This document contains no calculations or measurements, only machine-learned estimates of what each named method would give. Some random noise has been added.

In the ML-predicted r2SCAN description of interstitial hafnium at the boundary between Ge (100) and a film of YGe (CrB type) (remark: an idealized interface), the energy of segregation (dopant at the optimal interface site minus dopant in the semiconductor) is about -1.69 eV.
Property: interface segregation energy (lowest-energy interface site minus semiconductor bulk site); system: a substitutional zinc atom at the interface between NbGe2 (CrSi2 type) and Si (110) (remark: an idealized interface); ML-predicted r2SCAN value: -1.8 eV.
The ML-predicted r2SCAN segregation energy (dopant energy at the best interface site minus that inside the semiconductor) for aluminum substituting for Ge placed at the HfSi-on-Ge (110) interface (remark: an idealized interface) is about -0.63 eV.
Q: What is the ML-predicted r2SCAN bulk-to-interface segregation energy for an interstitial zirconium atom sitting between the CuAl film and the Si (111) surface (remark: an idealized interface)? A: -2.0 eV.
The ML-predicted r2SCAN value of the interfacial segregation energy (energy at the preferred interface site, taking the semiconductor interior as zero) for one iron atom in an interstitial position at the interface of Si (100) with an overlayer of ErAs (remark: an idealized interface) is -1.74 eV.
Modelling a substitutional indium atom at the interface that Si (100) forms with SiO1.22N0.52 (remark: an idealized interface; a learned potential made the glass) with ML-predicted r2SCAN, one finds that the segregation energy (energy change on moving the dopant from inside the semiconductor to its most stable interface site) is -0.1 eV.
The ML-predicted r2SCAN segregation energy per dopant atom for a substitutional tin atom at the boundary between Si (111) and a film of TiNi2Ga (relaxed from COD 1522461) (remark: an idealized interface) is -0.16 eV.
For the PtGa2/Ge (111) heterointerface hosting the Fe_i defect (remark: an idealized interface), the segregation energy at the ML-predicted r2SCAN level of theory is about -3.04 eV.
In ML-predicted r2SCAN, the segregation energy (minimum dopant energy over interface sites minus its energy within the semiconductor) associated with an interface between Y0.6B0.4O1.5 and Si (100) containing one hydrogen atom in an interstitial position (remark: an idealized interface; a learned potential made the glass) is -0.66 eV.
The entry for substitutional magnesium at the interface that Si (100) forms with YIr (remark: an idealized interface) records the ML-predicted r2SCAN segregation energy (energy change on moving the dopant from inside the semiconductor to its most stable interface site) as -3.38 eV.
We report the ML-predicted r2SCAN segregation energy (energy change on moving the dopant from inside the semiconductor to its most stable interface site) for a single nickel interstitial at the interface between TiB2 and Si (111) (remark: an idealized interface) as -1.8 eV.
The ML-predicted r2SCAN functional places the solute segregation energy (energy with the dopant at its preferred interface site less that with it in the semiconductor) for indium at a site normally held by Si at the buried interface of Eu (bcc)-covered SiGe (100) (remark: an idealized interface) at about -1.3 eV.
The bulk-to-interface segregation energy obtained with ML-predicted r2SCAN for an interface between Ti3Rh5 and SiGe (110) containing an extra nickel atom between lattice sites (remark: an idealized interface) is -1.5 eV.
For the segregation energy (minimum dopant energy over interface sites minus its energy within the semiconductor) for an extra sodium atom between lattice sites at the interface that Si (110) forms with ZrSi (FeB type) (remark: an idealized interface), the ML-predicted r2SCAN value is -0.33 eV.
ML-predicted r2SCAN best-site segregation energy for one ruthenium atom in an interstitial position placed at the Al0.8Y0.2O1.5-on-Ge (100) interface (remark: an idealized interface; a learned potential made the glass): -0.8 eV.
For the carbon interstitial sitting between the Pt3Pb film and the Si (100) surface (remark: an idealized interface), the energy of segregation (dopant at the optimal interface site minus dopant in the semiconductor) expected from ML-predicted r2SCAN is -1.7 eV.
